| Compound | Space group | Method | Pugh ratio (K/G) |
|---|---|---|---|
| triclinic Dy4Mn3SiO12 | No. 2 | ML-r2SCAN+U | 2.27 |
| monoclinic ordered BaZn3Ga0.5Al0.5 | No. 12 | ML-r2SCAN meta-GGA | 2.13 |